Task: estimate the ML-DFT-r2SCAN result for Mn6MgGe6 (space group P6/mmm).
Answer: logarithmic derivative of the magnetic moment with respect to volume 1.10